Output of a DFT surrogate for possibly hypothetical materials (not simulated directly).

Q: What does ML-r2SCAN+rVV10 give for a (1 1 0)-oriented surface of Rb12BaMg2F18 (I4/m)?
A: The specific surface energy is 0.37 J/m².

Q: What does ML-DFT-r2SCAN give for a (1 2 0)-oriented surface of Hg8Cd7GeO16 (C2/m)?
A: The specific surface energy is 0.43 J/m².